Estimates, from a fitted model

# ML-estimated band gap [eV]; ML-estimated highest zone-center phonon frequency [cm⁻¹]
Ba2Ca2Co4S9.5O0.5 = 0.79 443
Hf3Zn4S10 = 2.06 384
palladium nickel potassium fluoride (Pd3Ni3KF20) = 2.30 601
AsBSe3 = 1.87 786
Nb2CuAsS10 = 1.37 529
Cs2.85Rb0.15GaSb2 = 1.05 222
Ni3P1.6As0.4O8 = 4.49 1114
Eu0.9Ba0.1Cu2SnSe4 = 1.56 240
Ca2FeAlP0.92V0.08O3 = 0.90 691
Al0.2B0.8As = 1.78 704
Ba(AuTe)2 = 1.30 159
PTaO4 = 3.66 1154
Bi1.23Ga0.77Se3 = 1.03 236
lead titanium hafnium oxide (PbTi0.72Hf0.28O3) = 3.79 782
La3InSn0.015Ge0.485S7 = 2.55 399
CdSe0.09S0.91 = 2.29 298
barium cerium tantalum oxide (Ba2CeTaO6) = 2.23 725
cubic copper gold sulfide (Cu3AuS2) (P4132) = 1.47 335
Ag1.75Li0.25Al2SeS3 = 3.05 473
Zn0.96Ca0.04O = 3.28 568
Bi1.23Sb0.77Te2S = 0.30 199
tetragonal La4InS8.94SbSe0.06 (P41212) = 2.06 363
InSb4S8 = 1.62 343
SrVO2N0.3B0.7 = 1.18 1046
AgSn0.69Er0.31Se2 = 0.93 204
Ga2SiPbS6 = 2.78 586
KSi8N11 = 4.41 1151
magnesium strontium titanium oxide (Mg0.98Sr0.02Ti2O5) = 3.36 798
NaB3P2Se10 = 2.52 792
Na2VNO6 = 3.35 1412
Sr4Sb6Se6S9 = 1.65 319
lithium indium silver sulfide (LiIn2AgS4) = 2.44 385